Estimated by a model fitted to DFT

{"formula": "m-HfO2", "case": "interstitial O neighboring a Lu-for-Hf substitution", "xc": "estimated hybrid DFT (HSE06)", "E_b for neutral pair from neutral constituents (positive means attraction) [eV]": 1.04}